# Learned estimates of DFT results for known or invented materials

When C18H13Cl2N3OS [P-1] is calculated with ML-r²SCAN+rVV10, the hole mass is 9.6 m₀.
When Rb2AgRhI6 [P-1] is calculated with ML-r²SCAN+rVV10, the hole mass is 1.08 m₀.
We ran ML-r²SCAN+U on Al$_2$RhF$_9$ [P$\bar{3}$m1, no. 164] and found that its hole mass is 9.6 m₀.
When K$_8$Zr$_4$TeSe$_3$S$_8$ [P$\bar{1}$, no. 2] is calculated with ML-r²SCAN+rVV10, the hole mass is 1.65 m₀.
We ran ML-r²SCAN+U on SbNi$_3$O$_8$ [P4$_3$32, no. 212] and found that its hole mass is 9.0 m₀.
We ran ML-r2SCAN on Cs$_2$AgHfOF$_5$ [I4mm, no. 107] and found that its hole mass is 1.77 m₀.
When Sn$_2$(SO$_4$)F$_2$·H$_2$O [P2$_1$/c, no. 14] is calculated with ML-r²SCAN+rVV10, the hole mass is 2.70 m₀.
When Zn2CoWO6 [P21/c] is calculated with ML-r²SCAN+U, the hole mass is 5.5 m₀.
We ran ML-r2SCAN on BaHf(AsO4)2 [C2/m] and found that its hole mass is 3.8 m₀.
When CaNi$_2$(SbO$_4$)$_2$ [R$\bar{3}$, no. 148] is calculated with ML-r²SCAN+U, the hole mass is 7.7 m₀.
We ran ML-r²SCAN+rVV10 on C15H10N4 [P-1] and found that its hole mass is 6.0 m₀.
We ran ML-r²SCAN+rVV10 on TlAg$_2$InCl$_6$ [R3, no. 146] and found that its hole mass is 2.27 m₀.
We ran ML-r2SCAN on Sr$_2$CeSnO$_6$ [P1, no. 1] and found that its hole mass is 3.3 m₀.
We ran ML-r2SCAN on Bi$_4$O$_4$Se$_3$ [Cm, no. 8] and found that its hole mass is 0.63 m₀.
When potassium lanthanum ferrocyanide (KLaFe(CN)$_6$) [P$\bar{3}$1c, no. 163] is calculated with ML-r2SCAN, the hole mass is 8.5 m₀.
We ran ML-r²SCAN+rVV10 on C$_4$H$_{10}$I$_3$NZr [Cmcm, no. 63] and found that its hole mass is 1.30 m₀.